# Output of a DFT surrogate for materials that may not exist (not calculations)

According to ML-r²SCAN+rVV10 with HSE06 band edges, a hydrogen interstitial defect in CuZn3InS5 (Cm, monoclinic) (at the chemical potential limit most favorable to the defect) (remark: further charges may be stable) has a midgap formation energy of 1.6 eV.